Learned estimates of DFT results for possibly hypothetical materials.

Compound; Symmetry; Case; Theory; Remark; Result
Sr3P2O8(01-12) grown on B6As(01-12); -; -; ML-r2SCAN+rVV10 with HSE06 band edges; -; valence offset (film less substrate) -2.81 eV
GaAs0.0625Sb0.9375/In0.1875Al0.6875Ga0.125As0.5625Sb0.4375 on GaSb(001); -; -; ML-HSE06 with spin–orbit coupling; this method failed a lab check; hole barrier from the first layer into the second 0.49 eV
monolayer SnS on Fe(110); -; -; ML-r2SCAN+rVV10 with HSE06 band edges; this method failed a lab check; electron barrier 0.95 eV
DyInO3; C2/c; (010) surface, from the bulk band edges; ML-HSE06; 4f levels left out; ionization energy 7.14 eV